Neither calculated nor measured, every value below is a machine-learned model's estimate of what the named method would find. Some random noise has been added.

What does ML-predicted r2SCAN give for the bulk-to-interface transfer energy (dopant energy at the best interface site minus that in the semiconductor) of the Ti_i defect in the interfacial region of amorphous Al0.6Si0.4O1.7/Si(001) (remark: an idealized interface; a learned potential made the glass)? about 0.1 eV.
This section concerns substitutional Ga at the interface of NbCrN (relaxed from COD 1528599) on Si(001) (remark: an idealized interface), whose interface segregation energy (lowest-energy interface site minus semiconductor bulk site) in ML-predicted r2SCAN is -0.9 eV.
For Sb substituting for Si at the boundary between Si(111) and a film of Zr (hcp) (remark: an idealized interface), we find the ML-predicted r2SCAN dopant segregation energy (best interface site relative to the semiconductor interior, negative if the interface is preferred) to be about -1.25 eV.
The best-site segregation energy obtained with ML-predicted r2SCAN for one Au atom in an interstitial position at the boundary between Si(111) and a film of V3Ge (remark: an idealized interface) is -2.18 eV.
The ML-predicted r2SCAN prediction for the segregation energy per dopant atom of the Na_i defect at the interface between ZrAg and Si(001) (remark: an idealized interface) is -2.13 eV.
If you need the best-site segregation energy (interface minus semiconductor interior) for one Ag atom in an interstitial position at the Zr2Si/SiGe(110) interface (remark: an idealized interface), ML-predicted r2SCAN gives -2.2 eV.
The bulk-to-interface segregation energy that ML-predicted r2SCAN assigns to an extra Ru atom between lattice sites at the interface of Al on Si(111) (remark: an idealized interface) is about -2.89 eV.
The segregation energy (final minus initial energy as the dopant leaves the semiconductor interior for the best interface site) that ML-predicted r2SCAN assigns to Sc at an interstitial site placed at the amorphous Ta0.7Ga0.3O2.2-on-Si(001) interface (remark: an idealized interface; a learned potential made the glass) is -3.9 eV.
The ML-predicted r2SCAN number for the dopant segregation energy of the Mo3Ge/Si(111) interface with the Sn-on-Si substitution (remark: an idealized interface) is 0.1 eV.
Entry for B at a site normally held by Ge at the plane of contact between Sc and Ge(110) (remark: an idealized interface): ML-predicted r2SCAN best-site segregation energy (interface minus semiconductor interior) = -0.4 eV.
In the ML-predicted r2SCAN description of Zn at an interstitial site at the Si(110) face beneath a layer of Sb (remark: an idealized interface), the segregation energy (final minus initial energy as the dopant leaves the semiconductor interior for the best interface site) is -2.1 eV.
